Estimates, from a fitted model

# ML-estimated index n; ML-estimated band gap [eV]
BiAu$_2$O$_4$F = 2.46, 1.80
Mn$_{0.98}$Fe$_{0.01}$Sn$_{0.9215}$Pb$_{0.0485}$Sc$_{0.04}$B$_2$O$_6$ = 1.84, 3.41
K2GeO3 = 1.60, 4.83
SrHo$_2$Tl$_3$Cr$_3$Se$_{10}$ = 3.39, 0.79
Pb$_{0.6}$Cd$_{0.4}$F$_2$ = 1.69, 5.57
Cs4MgS2O9 = 1.60, 6.98
ZnH$_4$(ClO)$_2$ = 1.59, 6.31
Na0.05Ag0.95F = 1.82, 3.04